## MgAg (100) contact on CuInTe₂ (001), fit 2
ML-r2SCAN+rVV10 with HSE06 band edges results
remark: this method failed a lab check
electron barrier: 0.52 eV

## HfW₂ (110) contact on ZnSe (110)
ML-r2SCAN+rVV10 with HSE06 band edges results
remark: this method failed a lab check
electron barrier: 0.56 eV

## Pd₃Sn (100) contact on Cu₂ZnSnS₄ (100)
ML-r2SCAN+rVV10 with HSE06 band edges results
remark: this method failed a lab check
electron barrier: 0.63 eV

## Pt₂Si (100) contact on La₂SiO₅ (010)
ML-r2SCAN+rVV10 with HSE06 band edges results
remark: this method failed a lab check
electron barrier: 3.16 eV

## Mo₃Te₄ (10-11) contact on ZnTe (110)
ML-r2SCAN+rVV10 with HSE06 band edges results
remark: this method failed a lab check
electron barrier: 1.53 eV

## Ta₄AlC₃ (0001) contact on hexagonal MoTe₂ (0001)
ML-r2SCAN+rVV10 with HSE06 band edges results
remark: this method failed a lab check
electron barrier: 0.38 eV

## R-3m PtCoO2(0001) on Pca21 CO2(210)
ML-r2SCAN+rVV10 with HSE06 band edges results
remark: this method failed a lab check
electron barrier: 3.64 eV

## hexagonal C (0001) contact on hexagonal Si₃N₄ (11-20), fit 3
ML-r2SCAN+rVV10 with HSE06 band edges results
remark: this method failed a lab check
electron barrier: 3.23 eV